{"formula": "Y6HoGa7Ru4Au", "sg": "P-62m, no. 189", "xc": "ML-r2SCAN", "elastic anisotropy index Aᵁ": 0.9}